Mg3Al4Ga2O12 (Fd-3m)
functional: ML-r2SCAN
electronic permittivity by r2SCAN: 3.09

Bi2Sr3Se6 (Cmcm)
functional: ML-r2SCAN and r2SCAN+rVV10
electronic permittivity: 9.2